# Learned estimates of DFT results for possibly hypothetical materials

At the ML-PBE0 level, Pb2ZrTiSe6 [I222] shows an estimated bandgap energy of 1.65 eV.
According to ML-r2SCAN+rVV10, K2CaZn2S4 [C2/m] has a m_h of 1.11 m_0.
According to ML-HSE06+SOC, the Hg0.625Zn0.3125Mg0.0625Te/CdTe heterojunction, coherently strained to (001)-oriented CdTe (remark: this method failed a lab check) has an E_c(CdTe) - E_c(Hg0.625Zn0.3125Mg0.0625Te) of 0.60 eV.
At the ML-DFT (r2SCAN) level, Ti8Si2C3Fe3 [P-3m1] shows a plasma frequency ω_p of 2.01 eV.